Compound  Symmetry  Theory  Mean electron effective mass [electron masses]
ScY4Gd3O8F8  R-3, No. 148  ML-r2SCAN+U+rVV10  13.9